Surrogate-model predictions

VH2 (111) on a Pd4Se (100) substrate by surrogate r2SCAN+rVV10 -> work of separation per unit area 3.03 J/m2
R-3m RbHoS2(0001) on P-3m1 Nd2O3(0001) by surrogate r2SCAN+rVV10 -> work of separation per unit area 0.19 J/m2
MgS (100) on a SrO2 (001) substrate by surrogate r2SCAN+rVV10 -> work of separation per unit area 0.95 J/m2
Ti3SiC2 (0001) on a Ti5Si3 (10-10) substrate by surrogate r2SCAN+rVV10 -> work of separation per unit area 4.44 J/m2
VTc (110) on a TiO (20-1) substrate by surrogate r2SCAN+rVV10 -> work of separation per unit area 3.54 J/m2
CoGe (001) on a Fe3Al2Si4 (001) substrate by surrogate r2SCAN+rVV10 -> work of separation per unit area 4.69 J/m2
P4/mbm Hf3Si2(100) on P4/nmm ZrSiSe(001) by surrogate r2SCAN+rVV10 -> work of separation per unit area 1.78 J/m2
γ-LiAlO2-type LiAlO2 (100)/Pd (001) interface by surrogate r2SCAN+rVV10 (remark: this method failed a lab check: a work of adhesion's change between two substrates) -> interface separation energy 0.81 J/m2
tetragonal YSi2 (101) on a Ni2B (101) substrate by surrogate r2SCAN+rVV10 -> work of separation per unit area 3.98 J/m2
LaGa2 (0001) on a TbMg (110) substrate by surrogate r2SCAN+rVV10 -> work of separation per unit area 2.01 J/m2
Ni3Sn4 (100) on a Ti6Ge5 (110) substrate by surrogate r2SCAN+rVV10 -> work of separation per unit area 2.72 J/m2
Ba2ZnN2 (101) on a SrWO4 (101) substrate by surrogate r2SCAN+rVV10 -> work of separation per unit area 0.82 J/m2
Zn (0001) on an YH2 (110) substrate by surrogate r2SCAN+rVV10 -> work of separation per unit area 1.54 J/m2
Ni3S2 (10-11) on an InP (110) substrate by surrogate r2SCAN+rVV10 (remark: this method failed a lab check: work of separation) -> work of separation per unit area 1.1 J/m2
P6/mmm LaZn5(10-10) on P63/mmc Ti(10-10) by surrogate r2SCAN+rVV10 -> work of separation per unit area 3.29 J/m2
ScS (100) on a ScPd3 (100) substrate by surrogate r2SCAN+rVV10 -> work of separation per unit area 2.32 J/m2